Estimated by a model fitted to DFT

crystal & space group & system & method & remark & E(+2/+1) − E_VBM [eV] \\
\hline
monoclinic ZrO2 & P21/c & Cr_i-N_i complex & ML-predicted HSE06 & shallow levels aren't counted & 2.08 \\